| formula | functional | remark | Young's modulus [GPa] |
|---|---|---|---|
| amorphous Zn43Al41Sn16 oxide | ML-r2SCAN+rVV10 | a learned potential made the glass | 121 |